Surrogate-model predictions

orthorhombic copper antimony disulfide (100)/tetragonal tellurium dioxide (100) / ML-predicted r2SCAN+rVV10 / work of separation per unit area: 0.39 J m-2